These calculated values have been blurred a little, so none is exact

## HfO2 in Pca21, C_O-Y_Hf pair
approximate HSE06 results
neutral complex dissociation energy: 2.67 eV

## hexagonal GeO2, complex of a N_O substitution and substitutional N on the O sublattice
approximate HSE06 results
energy lowering upon pairing, N_O(-1) + N_O(-1) → N_O–N_O(-2): -0.55 eV